Crystal	Symmetry	Method	Result
triclinic CaNbO6	P-1	ML-r²SCAN and HSE06	electronic permittivity 3.32
NiCr2O7	P21/c	ML-HSE06	electronic permittivity 3.60
orthorhombic ordered As2Se1.5S1.5	Pmc2_1	ML-r2SCAN	electronic permittivity by r2SCAN 14.9
tetragonal O16SbSc3W3	I4_1/amd	ML-r2SCAN	electronic permittivity by r2SCAN 3.99
hexagonal Ca4F14Mg3	P-62m	ML-r2SCAN	electronic permittivity by r2SCAN 2.19
monoclinic S2Sb2Te	C2/m	ML-r2SCAN	electronic permittivity 12.9
hexagonal ordered Ba0.25Sr0.75MnO3	P-6m2	ML-HSE06, on the structure from r²SCAN+U	electronic permittivity 5.33
rhombohedral AgCd3NbO12Ti3	R3	ML-r²SCANh	electronic permittivity 5.56